Surrogate-model predictions

estimated r2SCAN+rVV10 gives Pm-3m RuAl(111) on R-3m RbLaS2(0001) (remark: this method failed a lab check: work of separation) a W$_{sep}$ of 0.46 J/m². estimated r2SCAN+rVV10 predicts that the Cr(110)–YPO$_4$(100) (zircon type) interface (remark: this method failed a lab check: a work of adhesion's change between two substrates) has a W$_{sep}$ of 1.18 J/m². estimated r2SCAN+rVV10 gives TmIn$_3$(100)/Hf$_2$Si(001) a W$_{sep}$ of 3.14 J/m². estimated r2SCAN+rVV10 gives ZrSi$_2$(001)/cubic La(111) a W$_{sep}$ of 2.65 J/m². estimated r2SCAN+rVV10 predicts that Ta(100)/YCu$_5$(0001) has a W$_{sep}$ of 3.61 J/m². estimated r2SCAN+rVV10 gives the Nb(110)–Li-terminated LiAlO$_2$(101) (γ-LiAlO2 type) interface (remark: this method failed a lab check: a work of adhesion's change between two substrates) a W$_{sep}$ of 0.98 J/m². estimated r2SCAN+rVV10 gives MoN(10-10)/AlAs(110) (remark: this method failed a lab check: work of separation) a W$_{sep}$ of 2.34 J/m². estimated r2SCAN+rVV10 predicts that P63/mmc Ti(10-11) on Pm-3m FeCo(110) has a W$_{sep}$ of 5.04 J/m². estimated r2SCAN+rVV10 gives Zr(10-10)/GdNbO$_4$(010) (remark: this method failed a lab check: work of separation) a W$_{sep}$ of 2.13 J/m². estimated r2SCAN+rVV10 gives I4/m Nb5Te4(110) on C2/m AlNbO4(20-1) (remark: this method failed a lab check: work of separation) a W$_{sep}$ of 1.02 J/m². estimated r2SCAN+rVV10 predicts that Ta$_2$N(10-10)/NbRh$_3$(111) has a W$_{sep}$ of 4.69 J/m². estimated r2SCAN+rVV10 gives CrB(021)/NdCd(111) a W$_{sep}$ of 3.47 J/m². estimated r2SCAN+rVV10 gives monoclinic MoO$_2$(010)/ThNi$_2$(0001) a W$_{sep}$ of 2.81 J/m². estimated r2SCAN+rVV10 gives the Zn(0001)–YF$_3$(001) (β-YF3 type) interface (remark: this method failed a lab check: a work of adhesion's change between two substrates) a W$_{sep}$ of 0.42 J/m². estimated r2SCAN+rVV10 gives Hf(10-10)/MgTiO$_3$(01-12) (remark: this method failed a lab check: work of separation) a W$_{sep}$ of 2.59 J/m². estimated r2SCAN+rVV10 gives MoP(10-11)/PtSe$_2$(0001) a W$_{sep}$ of 1.31 J/m². estimated r2SCAN+rVV10 gives Pm-3m Cu3Au(110) on Pm-3m PrMg(100) a W$_{sep}$ of 2.67 J/m². estimated r2SCAN+rVV10 predicts that the NiAl(110)–Mo$_2$B(101) (CuAl2 type) interface (remark: this method has passed no lab check, and failed one on pairs that react) has a W$_{sep}$ of 3.67 J/m². estimated r2SCAN+rVV10 predicts that Sr(111) on Mo2B(101) (CuAl2 structure) (remark: this method has passed no lab check, and failed one on pairs that react) has a W$_{sep}$ of 2.26 J/m². estimated r2SCAN+rVV10 predicts that ThS$_2$(001)/KInTe$_2$(100) has a W$_{sep}$ of 0.61 J/m². estimated r2SCAN+rVV10 predicts that a cubic Cs₂PtCl₆(110)/monoclinic As₂S₃(010) stack has a W$_{sep}$ of 0.16 J/m². estimated r2SCAN+rVV10 gives TbHg(100)/Ca$_3$VN$_3$(100) (remark: this method failed a lab check: work of separation) a W$_{sep}$ of 1.92 J/m². estimated r2SCAN+rVV10 predicts that Al(100)/Nb$_2$Se(001) has a W$_{sep}$ of 1.32 J/m². estimated r2SCAN+rVV10 predicts that the CoAl(110)–Y-terminated YB$_2$(0001) (aluminium diboride type) interface (remark: this method has passed no lab check, and failed one on pairs that react) has a W$_{sep}$ of 3.12 J/m².